Estimates, from a fitted model

Columns: ML-estimated thermal conductivity [W/mK]; ML-estimated bulk modulus [GPa]; ML-estimated volume per atom [Å³ per atom]
Ba3Al2O6 | 1.98 95 16.22
SbF$_{5}$ (space group C2/m) | 2.58 14.7 15.01
Ca$_{7}$HfZr$_{3}$Hg$_{3}$O$_{18}$ | 1.49 118 13.71
K$_{3}$Y$_{4}$FeCu$_{4}$O$_{13}$ | 3.15 105 13.46
Cs$_{6}$Mn$_{3}$Pb$_{2}$S$_{8}$ | 0.59 20.8 32.2
AgHo(MoO4)2 | 1.70 99 13.43
RhTlS$_{2}$ | 2.41 64 19.84
Cu$_{3}$TaS$_{3.36}$Se$_{0.64}$ | 2.66 46.4 20.4